Surrogate-model predictions for known or invented materials:

With ML-r2SCAN+U+rVV10, we obtain for the (11-20) face of rhombohedral Ba3LaNb3O12 (#160) an ionization potential of 6.3 eV.
Calculations on cubic BaBe12Zn (#226) with ML-r²SCAN yield a ΔHf of 0.0 eV atom⁻¹.
Calculations on orthorhombic Ba2La2O5 (#64) with ML-r²SCAN yield a directionally averaged lattice thermal conductivity κl at 300 K for a monoisotopic composition (Peierls–Boltzmann equation, r2SCAN) of 1.7 W/mK.
With ML-r2SCAN with HSE06's shift, we obtain for a-TaOxNy (N/(N+O) = 0.21) (remark: a learned potential made the glass; this method failed a lab check) an estimated Tauc bandgap Eg of 3.7 eV.
With an ML model of a dielectric-dependent hybrid + spin-orbit coupling, we obtain for a β-Al1.5In0.25Ga0.25O3/β-AlInxGa1−xO3 (x = 0.5) heterostructure on β-In0.25Ga1.75O3(−201) (remark: this method failed a lab check) a conduction band offset (β-AlIn0.5Ga0.5O3 relative to β-Al1.5In0.25Ga0.25O3) of -0.6 eV.
Calculations on monoclinic indium germanate (110) contacted by hexagonal tantalum diboride (10-11) with ML-r2SCAN+rVV10 with HSE06 band edges (remark: this method failed a lab check) yield a Schottky barrier to the conduction band of 0.1 eV.
Calculations on Hf3Zr2Si5O20 (Cm) with ML-r2SCAN, quasi-harmonic to first order yield a mean linear thermal expansion coefficient at 300 K from r2SCAN of 1 ppm/°C.
With ML-r2SCAN+rVV10, we obtain for triclinic C26H20Fe2N4O12P2 (#2) an electron effective mass m* of 13 mₑ.
With ML-r2SCAN with HSE06 band edges, we obtain for Sn on Sb's site in NbRuSb (F-43m) (in the growth that favours it most) (remark: further charges may be stable) a midgap formation energy of 0.2 eV.
Calculations on cubic YPdSn (#216) with ML-r²SCAN (remark: without LO-TO splitting) yield a highest optical phonon frequency at Γ of 158 cm-1.
With ML-r2SCAN and r2SCAN+rVV10, we obtain for monoclinic BaBe2CaTe4 (#3) an εs of 12.
With ML-r²SCAN, we obtain for orthorhombic Sr3Cd4Sn4 (#71) a shear modulus μ of 24 GPa.
With ML-HSE06, we obtain for the (101) face of orthorhombic BaCe2O4 (#62) (from the bulk band edges) an ionization potential of 3.2 eV.
Calculations on Ti5WCo4 (P4/mmm) with ML-r²SCAN yield a ΔHf of -0.3 eV atom⁻¹.
Calculations on tetragonal CZTSe(100) contacted by face-centered cubic silver(110) with ML-r2SCAN+rVV10 with HSE06 band edges (remark: this method failed a lab check) yield a Schottky barrier to the conduction band of 0.3 eV.
Calculations on the (11-23) surface of Hf2Hg (P63/mmc) with ML-r²SCAN yield an E_surf of 1.7 J/m².